Compound  Symmetry  System  Method  Valence band maximum below the vacuum level [eV]
Mg2CdAs2  Ibca  (110) surface plane  ML-r2SCAN  4.64